Values estimated by a neural network (not simulated directly).

Task: estimate the ML-r2SCAN+rVV10 result for AlZn12H18N3 (space group P-1).
Answer: estimated dE_g^dir/d ln V -1.32 eV